Q: What does ML-r²SCAN give for Fe3Mn [Pm-3n]?
A: The widest phononic band gap is 0 cm-1.

Task: estimate the ML-r²SCAN result for NaO8S2Y [I-4].
Answer: widest phononic band gap 349 cm-1